Surrogate-model predictions

ML-estimated r2SCAN run on SiC (P63mc), vacancy-mediated Sr_Si (V_Si partner) carrying total charge +2, 4H finished: migration barrier = 5.03 eV
estimated HSE06 run on ZrSiO4 (I41/amd), vacancy-mediated chlorine diffusion, zircon-type, on O's site, paired with a vacancy of O, charge -1 finished: migration energy = 4.48 eV
ML-estimated r2SCAN run on zinc-blende BAs, Be_int(+2) finished: migration energy = 1.09 eV
surrogate r2SCAN run on AlN (P63mc), Ti migration by the interstitial mechanism, wurtzite, charge +1 finished: hopping barrier for long-range diffusion = 1.84 eV
ML-r2SCAN run on NiSi, Sb_Si–V_Si pair, orthorhombic finished: migration barrier = 1.77 eV
ML-estimated r2SCAN run on In2O3 (Ia-3), interstitial Br atoms [+3], bixbyite finished: diffusion barrier = 1.5 eV
estimated r2SCAN run on Cu2O, +1 state of the interstitial In atom, cuprite finished: migration energy = 0.4 eV
surrogate HSE06 run on YF3 (Pnma), Zr migration by the interstitial mechanism, orthorhombic, charge +2 finished: long-range migration barrier = 1.66 eV
estimated r2SCAN run on BeO (P63mc), vacancy-mediated tantalum diffusion, wurtzite, on Be's site, paired with a vacancy of Be, charge -2 finished: hopping barrier for long-range diffusion = 2.44 eV
ML-r2SCAN run on Si (Fd-3m), substitutional Se on the Si sublattice diffusing with a Si vacancy, q = -2, diamond-cubic finished: rate-limiting migration barrier = 1.69 eV
ML-estimated r2SCAN run on rock-salt TaC, In on the C site paired with a C vacancy finished: kinetic barrier to long-range diffusion = 4.66 eV
ML-estimated r2SCAN run on ZrO2 (P21/c), Na_i in the +1 charge state, monoclinic finished: migration enthalpy = 2.34 eV
ML-predicted HSE06 run on TiO2 (P42/mnm), migration of interstitial palladium, rutile, charge +4 finished: activation energy for migration = 1.68 eV
ML-r2SCAN run on CaF2, Te_i in the 0 charge state, fluorite-type finished: migration barrier = 0.76 eV
surrogate r2SCAN run on zinc-blende AlAs, +1 state of interstitial Au atoms finished: migration barrier = 0.42 eV
ML-r2SCAN run on Ga2O3 (C2/m), Cu_Ga bound to a nearest-neighbour Ga vacancy in the -5 charge state, β-phase finished: energy barrier for diffusion (excluding formation) = 1.77 eV
surrogate HSE06 run on Al2O3 (R-3c), interstitial I diffusion, corundum, charge -1 finished: rate-limiting migration barrier = 1.77 eV
surrogate r2SCAN run on fcc Ag, O_Ag–V_Ag pair finished: diffusion barrier = 0.68 eV
surrogate HSE06 run on GaN, Zr_Ga with a neighbouring V_Ga with charge -2, wurtzite finished: rate-limiting migration barrier = 2.42 eV
estimated r2SCAN run on InP (F-43m), Sr migration by the vacancy mechanism, zinc-blende, on In's site, paired with a vacancy of In, charge -4 finished: diffusion barrier = 2 eV
ML-DFT (r2SCAN) run on Si3N4 (P63/m), vanadium migration by the interstitial mechanism, β-phase, charge 0 finished: migration barrier = 0.72 eV
surrogate r2SCAN run on α-quartz SiO2, mobile interstitial Cu in the 0 charge state finished: hopping barrier for long-range diffusion = 0.13 eV
ML-estimated r2SCAN run on rock-salt TiC, Ti-site Ge with an adjacent Ti vacancy finished: diffusion barrier = 4.74 eV
surrogate r2SCAN run on HfO2 (Pca21), P migration by the vacancy mechanism, polar orthorhombic, on O's site, paired with a vacancy of O, charge +1 finished: rate-limiting migration barrier = 1.72 eV